Approximate values from a learned model for possibly hypothetical materials (not first-principles results)

We ran ML-r²SCAN on tetragonal CaZr4Al5 (space group No. 123) and found that its imaginary part of the interband dielectric function at 5 eV is 7.72.